Os(0001) on Pt2Si(112) (ThH2 structure); ML-r²SCAN+rVV10 (remark: this method failed a lab check); work of separation 4.04 J/m^2
monoclinic Ba5Al3Ge11N21 in #15; ML-HSE06; heat of formation -0.56 eV/atom
ErBi/Ga2AsSb(001) contact; ML-r2SCAN; interface energy E_int 0.07 J/m^2
monoclinic Cs2SiCr2Te6 in #12; ML-HSE06; predicted energy gap 0.76 eV
monoclinic La4N2Se3 in #15, arsenic atom occupying a selenium lattice site, in the growth environment that most promotes this defect; ML-r²SCAN+rVV10 with HSE06 band edges (remark: further charges may be stable); defect formation energy E^f for a mid-gap Fermi level 0.88 eV
tetragonal Ca2TeS in #122; ML-r²SCAN and r²SCAN+rVV10; low-frequency dielectric constant 6.7
hexagonal carbon in #194, S at infinite dilution; ML-r²SCAN+rVV10; E_sol relative to the pure solute element 4.54 eV
monoclinic PdAu2F6 in #14; ML-r²SCAN+rVV10; valence-band hole effective mass 2.93 mₑ
CaLa2H8 in Immm; ML-r2SCAN; conduction-band effective mass 0.97 mₑ
YF3(010)/Al(111) interface; ML-r²SCAN+rVV10 with HSE06 band edges; φ_Bn 3.01 eV
Ag3Sn/SiGe(100) contact; ML-r²SCAN with HSE06 band edges (remark: this method failed a lab check); φ_Bn 0.76 eV
tetragonal copper aluminum diselenide in #122, magnesium atom occupying an aluminum lattice site, in the growth environment that most promotes this defect; ML-r²SCAN with HSE06 band edges (remark: further charges may be stable); defect formation energy E^f for a mid-gap Fermi level -0.15 eV
monoclinic La4ZnO9 in #13, neutral missing oxygen atom, in the oxygen-rich limit; ML-r2SCAN; ΔE_f 0.07 eV
Ca2Zr3O8 in R-3m; ML-GW (G0W0 from r²SCAN); predicted energy gap 6.06 eV
β-Al0.25In0.25Ga1.5O3/β-Al1.5In0.25Ga0.25O3, coherently strained to (−201)-oriented β-AlLuO3; an ML model of a dielectric-dependent hybrid with spin–orbit coupling (remark: this method failed a lab check); VBO (β-Al0.25In0.25Ga1.5O3 − β-Al1.5In0.25Ga0.25O3) 0.34 eV
monoclinic MgPd3Sn in #15; ML-r2SCAN; electrical resistivity at 300 K 9.7 μΩ·cm
orthorhombic ScReSi(001) surface in #62; ML-r2SCAN; surface energy per unit area 2.21 J/m^2
amorphous strontium hafnium phosphorus oxide (Sr0.68Hf0.27P0.05O1.345); ML-r²SCAN+rVV10 (remark: a learned potential made the glass); energy of formation from the elements -3.33 eV/atom
monoclinic Cd4KBi4 in #12; ML-r²SCAN+rVV10; heat of formation -0.08 eV/atom
Li2SeO3 in P21/c; ML-r2SCAN; modulus of rigidity (G) 27.0 GPa
Rh3Si in I4/mcm, (101) surface; ML-PBEsol; workfunction 4.98 eV
orthorhombic MgThO3 in #62; ML-DD-r²SCANH with spin-orbit coupling; predicted energy gap 7.31 eV
GaP in F-43m, neutral P vacancy, P-rich; ML-r2SCAN; ΔE_f 4.21 eV
Ba0.5Sr0.5Zr0.25Sn0.75O3/CaZrO3, coherently strained to (001)-oriented La0.5Bi0.5ScO3; an ML model of a dielectric-dependent hybrid with spin–orbit coupling (remark: this method failed a lab check); CBO (CaZrO3 − Ba0.5Sr0.5Zr0.25Sn0.75O3) 1.16 eV
orthorhombic Pt2TiO6 in #34; ML-r2SCAN; predicted energy gap 0.77 eV
amorphous SiO2/HfO2 with an oxide layer of 50% Cs and 50% Sr; ML-r2SCAN (remark: a learned potential made the glass; this method failed a lab check; the HfO2 is largely crystalline); V_t shift -1.793 V
Sr6Ca2NiO11 in Fmm2; ML-HSE06; ion-clamped dielectric constant 4.19
NH4Cd2F5 in P21/m; ML-r²SCAN+rVV10; heat of formation -1.72 eV/atom
monoclinic Tm10Be4Mo6C15(001) surface in #12; ML-r2SCAN; surface energy per unit area 1.78 J/m^2
SrF2(111)/Tl(0001) interface; ML-r²SCAN+rVV10 (remark: this method failed a lab check); work of separation 0.31 J/m^2
K8Rb3InCo4F20 in R-3m, (01-12) surface, from the bulk band edges; ML-HSE06; ionization potential 4.25 eV
monoclinic Zn3TeSe2 in #9; ML-r²SCAN+rVV10; predicted energy gap 1.76 eV